crystal  space group  functional  result
TaPt8Zn2  C2/m, monoclinic  ML-r²SCAN  lowest plasma frequency ωp 2.60 eV
HgGa2Se3S  P1, triclinic  ML-r²SCAN  largest longitudinal piezoelectric modulus d 5.9 pC/N
CaNi2Fe(AsO4)3  Imma, orthorhombic  ML-r2SCAN+U and PBEsol+U  total infrared absorption intensity 12414 km/mol
Cd3Te2Se  P4/mbm, tetragonal  ML-r2SCAN+rVV10  Debye temperature θD 155 K
BaNdBS4  P21/m, monoclinic  ML-r²SCAN  average phonon wavenumber 243 cm⁻¹
CsYF4  Cmcm, orthorhombic  ML-r²SCAN  density ρ 3.75 g cm⁻³
C4H14Cl4HgN2  P21/c, monoclinic  ML-r2SCAN+rVV10 shifted to the HSE06 gap  threshold energy for direct absorption of 10 per micrometer 4.54 eV
LaNi2Zn4  P42/mnm, tetragonal  ML-r²SCAN  E 91 GPa
CaAl32SbRhN32  Pmn21, orthorhombic  ML-r2SCAN + SOC  r²SCAN bandgap including SOC 1.06 eV
Be8Sc9S8  Pmm2, orthorhombic  ML-r2SCAN+rVV10  atomisation energy per atom 5.00 eV per atom
GdSiBO5  P21/c  ML-r²SCAN  effective mass of electrons along the crystallographic c axis 29 m_e
Ga7P10  Fdd2, orthorhombic  ML-r2SCAN shifted to the HSE06 gap  n at 589 nm 3.66